Estimates for ideal, clean interfaces

- tetragonal NbAs(001)/hexagonal Pt2Ge(10-10) interface: ML-predicted r2SCAN+rVV10 interface separation energy 4.36 J/m^2
- Fm-3m Th(100) on Pnnm Zr2Se(010): ML-predicted r2SCAN+rVV10 interface separation energy 2.36 J/m^2
- orthorhombic Pd7Se4(110)/tetragonal AgAlSe2(110) interface: ML-predicted r2SCAN+rVV10 (remark: this method failed a lab check: work of separation) interface separation energy 1.14 J/m^2
- monoclinic Cu2SiS3(010)/tetragonal Cu2ZnGeS4(103) interface: ML-predicted r2SCAN+rVV10 interface separation energy 0.77 J/m^2
- α-Al(111)/cubic SrTl(110) interface: ML-predicted r2SCAN+rVV10 interface separation energy 1.39 J/m^2
- hexagonal Nb2GaC(10-10)/fcc Pt(100) interface: ML-predicted r2SCAN+rVV10 interface separation energy 3.88 J/m^2
- Im-3m V(110) on P4/nmm CuMnAs(100): ML-predicted r2SCAN+rVV10 interface separation energy 3.81 J/m^2
- rhombohedral Zr3O(11-23)/cubic LiZn(100) interface: ML-predicted r2SCAN+rVV10 interface separation energy 2.43 J/m^2